Estimated by a model fitted to DFT

compound  system  functional  remark  transition level above valence band (-2/-3) [eV]
monoclinic zirconia  (Ta$_\text{Zr}$–Cu$_\text{Zr}$) defect complex  surrogate DFT-HSE06  shallow levels aren't counted  5.16